Formula & Space group & Method & Result \\
\hline
Al$_2$NpS$_4$ & P-3m1 & ML-r2SCAN+rVV10 & magnetisation 0.273 T \\
MgSc$_6$Fe$_5$Ge$_6$Pd$_{21}$ & I4/mmm & ML-r2SCAN & transverse sound speed 2.45 km/s \\